{"compound": "hexagonal Mg", "space_group": "P6_3/mmc, hexagonal", "system": "dilute Rh solute", "method": "ML-r2SCAN", "solution energy E_sol (elemental solute reference) [eV]": -0.95}
{"compound": "LaAl0.75Y0.25O3/KNbO3 heterojunction grown on PbHf0.25Sn0.75O3(001)", "method": "an ML model of a dielectric-dependent hybrid + SOC", "remark": "this method failed a lab check", "band offset VBM(LaAl0.75Y0.25O3) − VBM(KNbO3) [eV]": -0.24}
{"compound": "hexagonal Cr3Si14Ir7C", "space_group": "P6_222, hexagonal", "system": "(21-30) surface plane", "method": "ML-r2SCAN", "surface formation energy [J/m²]": 1.93}
{"compound": "a-Ga–Ag–Se (38 at.% Ga, 23 at.% Ag and 39 at.% Se)", "method": "ML-r²SCAN+rVV10", "remark": "a learned potential made the glass", "mass density ρm [g cm⁻³]": 6.02}
{"compound": "orthorhombic WCs2Se2S2", "space_group": "Pnma, orthorhombic", "system": "at 300 K", "method": "ML-r²SCAN+rVV10", "isotopically pure lattice thermal conductivity [W/m-K]": 0.39}
{"compound": "a-Si0.61In0.33Zn0.06Ox", "method": "ML-r²SCAN+rVV10", "remark": "a learned potential made the glass", "formation energy relative to the pure elements [eV/atom]": -2.51}
{"compound": "rhombohedral FeYO3", "space_group": "R-3c, rhombohedral", "system": "(10-14) surface plane", "method": "ML-r²SCAN+U", "surface formation energy [J/m²]": 1.23}
{"compound": "La5Cu3", "space_group": "I4/mcm", "system": "Cu and La on each other's sites, charge: 0", "method": "ML-r2SCAN", "formation energy of a close antisite pair [eV]": 1.61}
{"compound": "orthorhombic La3NO3", "space_group": "Pnma, orthorhombic", "system": "C-for-O substitution (C_O)", "method": "an ML model of the study of a defect (r²SCAN+rVV10, against HSE06's band edges)", "remark": "further charges may be stable", "defect formation energy (DFE) with EF at the center of the band gap, under defect-favoring growth conditions [eV]": 2.61}
{"compound": "tetragonal Bi2OS2", "space_group": "P4/nmm, tetragonal", "system": "Li interstitial (Li_i)", "method": "an ML model of the study of a defect (r²SCAN+rVV10, against HSE06's band edges)", "remark": "further charges may be stable", "defect formation energy (DFE) with EF at the center of the band gap, under defect-favoring growth conditions [eV]": 0.64}
{"compound": "C2/m CuNbO3(021) on P41212 SeO2(100), fit 2", "method": "ML-r²SCAN+rVV10 with HSE06 band edges", "band offset VBM(CuNbO3) − VBM(SeO2) [eV]": 1.65}
{"compound": "In0.1875Al0.125Ga0.6875As0.875Sb0.125/InGaP (50% In) heterojunction grown on InP(001)", "method": "ML-HSE06 + SOC", "remark": "this method failed a lab check", "band offset CBM(In0.5Ga0.5P) − CBM(In0.1875Al0.125Ga0.6875As0.875Sb0.125) [eV]": 0.27}
{"compound": "Zr4RuGa", "space_group": "P4/mcc", "method": "ML-r2SCAN", "bulk modulus B [GPa]": 122}
{"compound": "Pd2B(101) [Pnnm]/Dy2O3(110) [Ia-3] Schottky contact", "method": "ML-r²SCAN+rVV10 with HSE06 band edges", "remark": "this method failed a lab check; 4f levels left out", "electron barrier height [eV]": 2.63}
{"compound": "monoclinic Zn2Na2GeS5", "space_group": "P2_1, monoclinic", "method": "ML-r2SCAN", "bulk modulus B [GPa]": 39.0}
{"compound": "Ca–Ta–W amorphous alloy (61 at.% Ca, 25 at.% Ta and 14 at.% W)", "method": "ML-r2SCAN", "remark": "a learned potential made the glass; the modulus is about 15% above a fully relaxed glass's", "tensile modulus [GPa]": 27.5}
{"compound": "orthorhombic Sr2BaO3", "space_group": "Immm, orthorhombic", "system": "Sc-for-O substitution (Sc_O), in the growth that favours it most", "method": "ML-r²SCAN with HSE06 band edges", "remark": "further charges may be stable", "formation energy with the Fermi level at midgap [eV]": 2.37}
{"compound": "AgNbO3/KTaO3 heterojunction grown on LaInO3(001)", "method": "an ML model of a dielectric-dependent hybrid + SOC", "remark": "this method failed a lab check", "band offset VBM(AgNbO3) − VBM(KTaO3) [eV]": 0.63}
{"compound": "Ca2TiO4", "space_group": "P4122", "system": "Ca and Ti on each other's sites, charge: 0", "method": "ML-r2SCAN", "formation energy of a close antisite pair [eV]": 1.71}
{"compound": "rhombohedral Zn3Si4Ge2Se6", "space_group": "R3, rhombohedral", "system": "neutral Si vacancy (V_Si), Si-rich", "method": "ML-r²SCAN+rVV10", "E_form [eV]": 2.14}
{"compound": "orthorhombic Co2CaSi2", "space_group": "Fddd, orthorhombic", "method": "ML-r2SCAN", "E_f [eV/atom]": -0.49}
{"compound": "Mn2Au3Ge", "space_group": "C2/m", "method": "ML-r2SCAN", "plasma frequency [eV]": 4.03}
{"compound": "rhombohedral Pd2Rh4Ru", "space_group": "R-3m, rhombohedral", "system": "(0001) surface plane", "method": "ML-RPBE", "DFT (RPBE) adsorption energy for H* [eV]": -0.21}
{"compound": "tetragonal Cd2Zn2As4S7O7", "space_group": "P4/nmm, tetragonal", "method": "ML-r²SCANh", "low-frequency dielectric constant": 7.2}